These calculated values have been blurred a little, so none is exact.

The approximate HSE06 number for the E_c − ε(0/1+) of a vacant zinc site (Va_Zn) in B4 zinc oxide is about 2.43 eV.
If approximate HSE06 is used for the nitrogen-boron pair (N_O–B_Si) in hafnon (hafnium silicate), the resulting E_c − ε(2-/1-) is about 3.98 eV.
Here the E_c − ε(1-/0) for Al on Si's site next to a vacancy of N in beta-Si3N4 (P63/m) is given by approximate HSE06 as about 2.03 eV.
The approximate HSE06 E_c − ε(0/2+) for the vacancy-oxygen pair (Va_P–O_P) in cubic indium phosphide (F-43m) (remark: the host may rearrange around O_P–v_P(+2); the host may rearrange around O_P–v_P(0)) is 0.57 eV.
Going by approximate HSE06, the E_c − ε(0/1+) for the silicon-calcium pair (Si_Al–Ca_La) in rhombohedral perovskite lanthanum aluminate should be 5.43 eV.
If approximate HSE06 is used for the yttrium-lanthanum pair (Y_Hf–La_Hf) in monoclinic hafnium oxide (remark: the host may rearrange around La_Hf–Y_Hf(0)), the resulting E_c − ε(2-/0) is about 4.5 eV.
For the carbon-carbon pair (C_N–C_N) in boron nitride (F-43m), approximate HSE06 gives the E_c − ε(2-/1-) as 3.70 eV.
The approximate HSE06 value of the E_c − ε(0/1+) for the hydrogen-lanthanum pair (H_i–La_Zr) in monoclinic zirconia is about 4.85 eV.
The approximate HSE06 value of the E_c − ε(1+/2+) for the lutetium-lanthanum pair (Lu_Hf–La_Hf) in monoclinic hafnium oxide (P21/c) (remark: the host may rearrange around La_Hf–Lu_Hf(+2); the host may rearrange around La_Hf–Lu_Hf(+1)) is 5.25 eV.
Turning to the vacancy-magnesium pair (Va_Zn–Mg_Zn) in wurtzite zinc oxide, the approximate HSE06 E_c − ε(0/1+) amounts to about 3.03 eV.
The approximate HSE06 functional places the E_c − ε(1+/3+) for the fluorine-carbon pair (F_O–C_O) in bixbyite indium oxide (Ia-3) at 0.54 eV.
Method: approximate HSE06; property: E_c − ε(1-/0); structure: Al on Zr's site next to Mg on Hf's site in HfZrO4 (Pc, an ordered alloy) (remark: the host may rearrange around Al_Zr–Mg_Hf(0); the host may rearrange around Al_Zr–Mg_Hf(-1); Al_Zr–Mg_Hf can rearrange into a lower defect); value: 4.0 eV.
